At the ML-r²SCAN level, Y3Au2 on 3C-SiC(110) shows an interface energy E_int of 1.50 J/m2.

At the ML-r2SCAN+rVV10 level, BaMg2Bi2 in P-3m1 (remark: without LO-TO splitting) shows a highest Γ-point phonon frequency of 226 1/cm.